Output of a DFT surrogate for real and hypothetical materials.

When melt-quenched amorphous Ge₃₁S₃₀Si₃₉ is calculated with ML-r2SCAN+rVV10 (remark: a learned potential made the glass), the energy of formation is -0.11 eV atom⁻¹. We ran ML-DFT-r2SCAN on the La₄ThIr₂O₁₂(112̄) surface [C2/m, monoclinic] and found that its E_vac − E_VBM is 4.19 eV. We ran an ML model of a dielectric-dependent hybrid+SOC on a β-Al₁.₅In₀.₂₅Ga₀.₂₅O₃/β-Al₀.₅In₀.₂₅Ga₁.₂₅O₃ heterostructure, pseudomorphic on β-Al₀.₂₅Ga₁.₇₅O₃(2̄01) (remark: this method failed a lab check) and found that its conduction band discontinuity ΔE_c (positive if higher in β-Al₀.₅In₀.₂₅Ga₁.₂₅O₃) is -0.73 eV. When a GaAs/InₓAl₁₋ₓP (x = 0.75) heterostructure, pseudomorphic on InP(001) is calculated with ML-HSE06+SOC (remark: this method failed a lab check), the conduction band discontinuity ΔE_c (positive if higher in In₀.₇₅Al₀.₂₅P) is 0.42 eV. When Zn₅Ga₃ [P4/mmm, tetragonal] is calculated with ML-r2SCAN, from the Fermi surface, the ⟨ω_p⟩ is 9.91 eV. We ran ML-r2SCAN+rVV10 with HSE06 band edges on monolayer phosphorene on Cu(111) (remark: this method failed a lab check) and found that its n-type Schottky barrier is 0.46 eV. When Ba₂SiSe₃S [P2₁/m, monoclinic] is calculated with ML-DFT-r2SCAN, the r2SCAN-calculated ε_inf is 5.00. When SrY₄TiSnC₄N [Cmcm, orthorhombic] is calculated with ML-DFT-r2SCAN, the formation energy is -0.79 eV atom⁻¹. When F₆H₈Cl₂O₄ [P2₁/c, monoclinic] is calculated with ML-DFT-HSE06, the estimated E_g is 6.31 eV. When ScGaN2 [P2/c] is calculated with ML-DFT-r2SCAN, the direction-averaged coefficient of linear thermal expansion (CLTE) at 300 K is 6.5 ×10⁻⁶ K⁻¹. When a SrSi₆N₈ (010)/BaSi₂O₅ (100) stack is calculated with ML-r2SCAN+rVV10 with HSE06 band edges, the valence band discontinuity ΔE_v (positive if higher in SrSi₆N₈) is 0.99 eV. When largely disordered TiTl on amorphous HfO2 is calculated with ML-DFT-r2SCAN (remark: a learned potential made the glass), the unrelaxed interfacial separation energy per unit area is 2.11 J/m2.